# Machine-learning estimates for real and hypothetical materials (not calculations)

With ML-r2SCAN with HSE06 band edges, we obtain for interstitial H in BiAlO4 [#113] (at the chemical potential limit most favorable to the defect) (remark: further charges may be stable) a formation energy with Fermi level in mid gap of -0.26 eV.
Calculations on interstitial H in Cs2Rb2PdTe2Cl2 [#65] with an ML model of the study of a defect (r2SCAN+rVV10, against HSE06's band edges) (remark: further charges may be stable) yield a defect's formation energy in mid-gap, under the growth that favours it of 1.78 eV.
With ML-r2SCAN with HSE06 band edges, we obtain for a vacancy on the S sublattice in CaBi2S4 [#62] (at the chemical potential limit most favorable to the defect) (remark: further charges may be stable) a formation energy with Fermi level in mid gap of 0.70 eV.
Calculations on Pa vacancy in K3NaPa2Te6 [C2/m] (in the growth that favours it most) with ML-r2SCAN with HSE06 band edges (remark: further charges may be stable) yield a formation energy with Fermi level in mid gap of 1.58 eV.
Calculations on P on S's site in Li4Zn3S5 [R3m] with an ML model of the study of a defect (r2SCAN, against HSE06's band edges) (remark: further charges may be stable) yield a defect's formation energy in mid-gap, under the growth that favours it of 0.64 eV.
Calculations on K on the In site in KInS2 [#166] (at the chemical potential limit most favorable to the defect) with ML-r2SCAN+rVV10 with HSE06 band edges (remark: further charges may be stable) yield a formation energy with Fermi level in mid gap of 1.73 eV.
With ML-r2SCAN with HSE06 band edges, we obtain for a B atom occupying a Si lattice site in MgSiAs2 (magnesium silicon arsenide) [#122] (at the chemical potential limit most favorable to the defect) (remark: further charges may be stable) a formation energy with Fermi level in mid gap of 1.39 eV.
Calculations on Mg on Cd's site in MgCdSi2P4 [I-4] (in the growth that favours it most) with ML-r2SCAN with HSE06 band edges (remark: further charges may be stable) yield a formation energy with Fermi level in mid gap of -0.02 eV.